## NiAl (110) on a Zr-terminated orthorhombic perovskite-structured SrZrO3 (010) substrate
ML-r²SCAN+rVV10 with HSE06 band edges results
electron barrier: 1.87 eV

## TiB on a Si (111) substrate
ML-r²SCAN with HSE06 band edges results
remark: this method failed a lab check
electron barrier: 0.39 eV

## BaCuTiS3 (space group Cmcm), Cu on Ba's site, in the growth that favours it most
ML-r²SCAN with HSE06 band edges results
remark: further charges may be stable
formation energy with Fermi level in mid gap: 0.90 eV

## SnB4O7(010) surface (space group P-1, no. 2)
ML-r2SCAN results
ionization energy: 6.24 eV

## Sr7VO8 (space group C2221)
ML-r²SCAN+U results
bulk modulus: 96 GPa

## V2Ru5As (space group Pbam), (130) surface
ML-r2SCAN results
work function: 4.65 eV

## C12H20CuN12K2O18 (space group P-1, no. 2)
ML-r²SCAN+rVV10 results
bulk modulus: 25.5 GPa

## amorphous ZrO2–crystalline Nb3YN4 interface
ML-r2SCAN results
remark: a learned potential made the glass
unrelaxed work of separation: 2.32 J/m²

## La6Pd5Ga (space group Immm, no. 71)
ML-r2SCAN results
plasma frequency: 3.81 eV

## InxGa1−xAs (x = 0.125)/Al0.1875Ga0.8125As0.8125P0.1875 heterojunction, strained to GaAs (001)
ML-HSE06+SOC results
remark: this method failed a lab check
electron barrier from the first layer into the second: 0.37 eV

## a-GeAsTe (atomic ratio Ge:As:Te = 41:30:29)
ML-r²SCAN+rVV10 results
remark: a learned potential made the glass
Young's modulus: 35.0 GPa

## a-Lu–Zn–O–N (26.1 at.% Lu, 24.1 at.% Zn, 22.9 at.% O and 26.9 at.% N)
ML-r2SCAN results
remark: a learned potential made the glass
static dielectric constant: 17.4

## Cs2BaLaAl4Sn4Ir8(001) surface (space group P4/mmm, no. 123)
ML-r2SCAN results
work function: 1.65 eV

## a-BiInSe (atomic ratio Bi:In:Se = 38:20:42)
ML-r²SCAN with HSE06's shift results
remark: a learned potential made the glass; this method failed a lab check
estimated Tauc gap: 0.76 eV

## TiIrPtAl (space group I-4m2)
ML-PBEsol results
estimated band gap: 0.00 eV

## Sr2MnZrSe5 (space group Cmc2_1, no. 36)
ML-r²SCAN+rVV10 results
mean lattice thermal conductivity with one isotope of each element at 300 K by the Boltzmann equation in r2SCAN: 1.12 W/(m K)

## SrGaAlS4 (space group P4/nbm), F on S's site, in the growth that favours it most
ML-r²SCAN with HSE06 band edges results
remark: further charges may be stable
formation energy with Fermi level in mid gap: 1.01 eV

## YS on an AlN (000-1) substrate
ML-r2SCAN results
interface energy: 1.29 J/m²

## LiBa3Zr5Ta3O21 (space group Cmc2_1, no. 36)
ML-r2SCAN results
shear modulus: 78 GPa

## K3TlBi2S6 (space group C2/m), (010) surface
ML-r2SCAN results
surface energy: 0.32 J/m2

## NbRu on amorphous HfSiO4
ML-r2SCAN results
remark: a learned potential made the glass; this method failed a lab check
effective work function: 4.25 eV

## monolayer TiS3 on Cu(100)
ML-r²SCAN+rVV10 results
unrelaxed work of separation: 1.55 J/m²

## Cs4K5GdRh2F18 (space group Cm, no. 8)
ML-r2SCAN results
shear modulus: 14.0 GPa

## a-AgTeSe (atomic ratio Ag:Te:Se = 52:12:36)
ML-r²SCAN+rVV10 results
remark: a learned potential made the glass
Young's modulus: 35.3 GPa